Machine-learning estimates, not calculations

formula, case, theory, complex binding energy (positive means attraction) for Clᵢ⁻¹ + Niᵢ⁰ -> (Clᵢ–Niᵢ)⁻¹ [eV]
hexagonal boron nitride, Niᵢ–Clᵢ pair, ML-predicted HSE06 hybrid DFT, 1.01